Rough figures, taken from calculations and perturbed at random

approximate HSE06 hybrid DFT run on baddeleyite-type hafnium oxide, Sr substituting for Hf next to S substituting for O (remark: S_O–Sr_Hf(+4) may not be converged; S_O(+8) may not be converged; the host may rearrange around Sr_Hf(+2)) finished: association energy (positive if bound) for Fermi level at the host's own trapped hole's level = 0.47 eV